## Pb2In2Se5 [P-62c]
ML-r²SCAN+rVV10 results
shear modulus: 15.0 GPa

## Co(0001)/1L phosphorene
ML-r²SCAN+rVV10 results
unrelaxed work of separation: 3.27 J/m²